Machine-learning estimates, not calculations

According to ML-predicted HSE06, Cl on O's site next to P on Al's site in α-Al2O3 in R-3c (remark: shallow levels aren't counted) has an E_c − ε(−/3−) of 1.22 eV.
At the estimated HSE06 level, the Ta_Hf–Ta_Hf complex in monoclinic ordered Hf0.5Zr0.5O2 in Pc, monoclinic (long-range-ordered alloy) (remark: shallow levels aren't counted) shows an E_c − ε(2+/+) of 1.09 eV.
According to ML-estimated HSE06, the N_i–Ca_In complex in cubic indium(III) oxide (remark: shallow levels aren't counted) has an E_c − ε(0/−) of 0.06 eV.
At the surrogate HSE06 level, the Ge_Si–Ga_O complex in quartz (silicon dioxide) in P3_221, trigonal (remark: shallow levels aren't counted) shows an E_c − ε(2+/+) of 5.71 eV.
At the ML-estimated HSE06 level, the Mg_Ga–Ga_As complex in gallium(III) arsenide (GaAs) (remark: shallow levels aren't counted) shows an E_c − ε(0/−) of 0.81 eV.
According to ML-predicted HSE06, the K_i–S_Ge complex in germanium (Ge) (remark: shallow levels aren't counted) has a donor ionization energy (+/0) of 0.01 eV.
According to ML-predicted HSE06, the Fe_i–Be_i complex in h-boron nitride (remark: shallow levels aren't counted) has an E_c − ε(0/−) of 0.46 eV.